Estimates, from a fitted model

compound | ML-estimated average volume per atom [Å³ per atom]
CsSiSnBr7 | 35
Tb2Ba2SiS7 | 25
RbPrGeSe4 | 30
EuC6O9 | 14.5
Sr8CaRe3Ni4O24 | 12.2
YZn2PN4 | 11.6
La2Zn2SiO7 | 13.2
K2.4Na0.6TlF6 | 16.8
Cs6Dy21BrO34 | 16.8
LiLa0.7Sm0.3Sn | 26
Nb5P3 | 15.6
Li5Eu2Si4S13F [#11] | 20
PrInPd3 | 18.8
Ag3Ga2Rb | 22
LaCd2 | 27
Na2CuFeBr7 | 28
Li3BiH8O7 | 9.4
NiTePtO6 | 11.0
InBr2.91I0.09 | 31
Mg2Fe | 18.0
FeP0.91V0.09O4 | 11.7
Ta3Al2 [#127] | 16.7
Cu0.25Cd0.75CO3 | 11.3
KBTe2 | 32